Estimates, from a fitted model

For each compound: ML-estimated band gap [eV]; ML-estimated thermal conductivity [W/mK]
Ba0.2B2Zn0.8O4 is 5.08, 4.1
ErLuO3 is 5.88, 3.5
In4Cu6H4BrN9 is 1.53, 4.0
Pb2Sn0.92Ge0.08SbO6.5 is 3.20, 1.7
Li0.5Ag1.5B3SbO8 is 3.06, 2.0
Cs3LuTe3O12 is 3.28, 1.2
Tm0.25La0.75O1.4H0.2 is 4.52, 1.6
AgPtGaSe4 is 1.10, 1.0
CoGeTe3 is 0.37, 1.6
Ge0.99Si0.01 is 0.72, 19
Mn0.931Cd0.049Fe2.01O4 is 1.54, 6.9
Fe0.8Zn0.2P0.06O is 1.56, 3.4
Ti0.92Si0.08O2 is 3.30, 4.4
BaHo2Se4 is 2.20, 1.4
Cs2P2O6 is 7.29, 1.5
RbTiSbO5 is 3.23, 2.1
Cs4Co3N5O17 is 3.42, 1.3
CsNa2ScS3O4 is 3.65, 1.2
Cu3Bi6Se10Br (#62) is 0.59, 0.49
Al0.91In0.09N is 5.05, 20
NaFeMo0.1W1.9O8 (P2/c) is 2.15, 2.8
Y2ZnCO6 is 5.52, 2.4
Na3Li5Si4N8 is 4.75, 5.8
Cs0.03Rb0.97Ag2PS4 is 2.97, 0.45
K6Ta3.03Nb0.97S22 is 1.94, 1.0
Si2As is 1.00, 26
Ni0.1Cu1.9O is 2.39, 3.9
Ba2Dy4H2O9 is 4.74, 1.7
CdSb0.1Bi0.9S2Br is 1.90, 0.59
Cs3Sb1.01Bi0.99F9 is 4.38, 0.47
In0.8Al0.2Sb (#216) is 0.55, 5.0
Sm0.1Gd1.9S3 is 2.43, 1.3